# Approximate values from a learned model for real and hypothetical materials (not first-principles results)

- HfN(100) [Fm-3m] on K3AuO(110) [Pm-3m]: ML-r²SCAN+rVV10 with HSE06 band edges (remark: this method failed a lab check) n-type Schottky barrier height 0.10 eV
- LiGa(111) [Fd-3m] on Cu3NbSe4(110) [P-43m]: ML-r²SCAN+rVV10 with HSE06 band edges (remark: this method failed a lab check) n-type Schottky barrier height 0.65 eV
- Cr3C2(001) [Pnma] on NaNO3(10-14) [R-3c]: ML-r²SCAN+rVV10 with HSE06 band edges (remark: this method failed a lab check) n-type Schottky barrier height 1.07 eV
- TiSi2(010) [Fddd] on MoS2(0001) [R3m]: ML-r²SCAN+rVV10 with HSE06 band edges (remark: this method failed a lab check) n-type Schottky barrier height 0.48 eV
- Pb(110) [Fm-3m] on AlAs(110) [F-43m]: ML-r²SCAN+rVV10 with HSE06 band edges (remark: this method failed a lab check) n-type Schottky barrier height 1.04 eV
- Co(110) [Fm-3m] on BaTiO3(100) [P4mm]: ML-r²SCAN+rVV10 with HSE06 band edges (remark: this method failed a lab check) n-type Schottky barrier height 0.31 eV
- Nb(100) [Im-3m] on SrTiF6(10-10) [R-3m]: ML-r²SCAN+rVV10 with HSE06 band edges (remark: this method failed a lab check) n-type Schottky barrier height 0.51 eV
- P-3m1 Ta2C(01-11) on R-3m GeSb2Te4(0001): ML-r²SCAN+rVV10 with HSE06 band edges (remark: this method failed a lab check) n-type Schottky barrier height -0.07 eV
- Au(100) [Fm-3m] on RbNdSe2(0001) [R-3m]: ML-r²SCAN+rVV10 with HSE06 band edges (remark: this method failed a lab check; 4f levels left out) n-type Schottky barrier height 2.47 eV
- ThIr5(0001) [P6/mmm] on InGaAs2(001) [P-4m2] [zincblende (100)]: ML-r²SCAN+rVV10 with HSE06 band edges (remark: this method failed a lab check) n-type Schottky barrier height 0.13 eV
- NbP(001) [I4_1md] on KBr(100) [Fm-3m]: ML-r²SCAN+rVV10 with HSE06 band edges (remark: this method failed a lab check) n-type Schottky barrier height 0.59 eV
- SrAg5(0001) [P6/mmm] on ZnF2(101) [P4_2/mnm]: ML-r²SCAN+rVV10 with HSE06 band edges (remark: this method failed a lab check) n-type Schottky barrier height 0.98 eV
- In(101) [I4/mmm] on GaSb(110) [F-43m]: ML-r²SCAN+rVV10 with HSE06 band edges (remark: this method failed a lab check) n-type Schottky barrier height 0.59 eV
- Fd-3m ScNi2(111) on Fm-3m PbS(110): ML-r²SCAN+rVV10 with HSE06 band edges (remark: this method failed a lab check) n-type Schottky barrier height -0.14 eV
- P-62m Pd2Si(10-10) on Fm-3m CsBr(100): ML-r²SCAN+rVV10 with HSE06 band edges (remark: this method failed a lab check) n-type Schottky barrier height 2.32 eV
- PdAs2(110) [Pa-3] on Si3Ge(110) [P-4m2] [diamond structure (100)]: ML-r²SCAN+rVV10 with HSE06 band edges (remark: this method failed a lab check) n-type Schottky barrier height 0.47 eV
- HfSi2(010) [Cmcm] on NdCuS2(001) [P2_1/c]: ML-r²SCAN+rVV10 with HSE06 band edges (remark: this method failed a lab check; 4f levels left out) n-type Schottky barrier height 0.70 eV
- LaZn5(10-10) [P6/mmm] on Cu2HgGeS4(103) [I-42m]: ML-r²SCAN+rVV10 with HSE06 band edges (remark: this method failed a lab check) n-type Schottky barrier height 0.30 eV
- Ni3B(001) [Pnma] on CdTe(110) [F-43m]: ML-r²SCAN+rVV10 with HSE06 band edges (remark: this method failed a lab check) n-type Schottky barrier height 0.05 eV
- VIr3(111) [Pm-3m] on CaSnO3(100) [Pnma]: ML-r²SCAN+rVV10 with HSE06 band edges (remark: this method failed a lab check) n-type Schottky barrier height 0.66 eV
- Ni3S2(01-12) [R32] on GaSb(110) [F-43m]: ML-r²SCAN+rVV10 with HSE06 band edges (remark: this method failed a lab check) n-type Schottky barrier height 0.53 eV
- Pm-3m LaB6(111) on P63/m Si3N4(0001): ML-r²SCAN+rVV10 with HSE06 band edges (remark: this method failed a lab check) n-type Schottky barrier height 4.09 eV
- ZrC(100) [Fm-3m] on La2Si2O7(001) [P2_1/c]: ML-r²SCAN+rVV10 with HSE06 band edges (remark: this method failed a lab check) n-type Schottky barrier height 3.20 eV
- MgAu(100) [Pm-3m] on SrAu2O4(100) [I4_1/a]: ML-r²SCAN+rVV10 with HSE06 band edges (remark: this method failed a lab check) n-type Schottky barrier height 0.99 eV